Approximate values from a learned model for materials that may not exist (not simulated directly):

According to ML-r2SCAN, trigonal Ca1 Ga2 Ge2 [P3̄m1, trigonal] has an elastic modulus (E) of 67 GPa.